Estimated by a model fitted to DFT

Crystal & Method & Work of separation [J m⁻²] \\
\hline
CrI$_3$(0001) deposited on ZrSe$_2$(0001) & surrogate r2SCAN+rVV10 & 0.29 \\